Estimates, from a fitted model

For each compound: ML-estimated fundamental gap [electronvolts]; ML-estimated incompressibility [GPa]; ML-estimated thermal conductivity k [W/(m K)]
CsSc<sub>0.02</sub>Lu<sub>0.98</sub>S<sub>2</sub>O<sub>6</sub> is 5.81 33.4 1.58
CrTl<sub>0.02</sub>Li<sub>0.98</sub>Se<sub>2</sub> is 0.88 51 1.68
Bi4CuPbSe12Y2 is 0.63 45.5 0.489
K0.8Ag0.2InSn2S6 is 2.11 28.5 0.98
Tm<sub>2</sub>Zn<sub>6</sub>SiGe<sub>3</sub>Se<sub>13</sub> is 1.90 46.5 1.08
Ge<sub>0.6</sub>W<sub>0.4</sub>S<sub>2</sub> is 1.57 27.3 6.9
RbAgAs2S4 is 2.20 17.5 0.68
K<sub>3</sub>GaP<sub>2</sub> is 1.48 22.6 1.65
LiYS<sub>2</sub> is 3.60 50.0 3.29
C<sub>3</sub>H<sub>6</sub>As<sub>4</sub>Cl<sub>6</sub> is 3.12 9.2 1.58
Lu<sub>2</sub>CuO<sub>4</sub> is 1.64 151 6.1
SbSn<sub>0.06</sub>BiSe<sub>2</sub>O<sub>0.94</sub> is 0.75 50.0 0.73
Dy<sub>0.99</sub>Pr<sub>0.01</sub>TbO<sub>3</sub> is 5.21 156 2.22
La1.16Ti0.84O2.28N0.66 is 2.52 157 2.29
Sr<sub>0.05</sub>Ba<sub>0.95</sub>ZrS<sub>3</sub> is 1.85 74 1.40
Pr<sub>1.7</sub>Bi<sub>0.3</sub>Ru<sub>2</sub>O<sub>6.94</sub> is 0.29 174 2.43